Values estimated by a neural network for materials that may not exist.

formula & symmetry & functional & hole effective mass [m_0] \\
\hline
C$_8$H$_{18}$Cl$_2$N$_2$O$_2$Mg & P$\bar{1}$ & ML-r²SCAN+rVV10 & 9.0 \\
F$_{18}$H$_{19}$N & C2 & ML-r²SCAN+rVV10 & 28.2 \\
GdCu$_3$O$_3$ & Pccn & ML-r2SCAN & 3.3 \\
K$_2$PdSiTe$_4$ & I4/mcm & ML-r²SCAN+rVV10 & 1.08 \\
Li$_5$NbO$_4$ & P1 & ML-r2SCAN & 2.09 \\
C$_6$H$_{14}$ClPO & P$\bar{3}$m1 & ML-r²SCAN+rVV10 & 10.2 \\
BaSeO3 & P21/m & ML-r2SCAN & 2.34 \\
K$_3$CrMoO$_6$F$_3$ & P$\bar{1}$ & ML-r2SCAN & 17.9 \\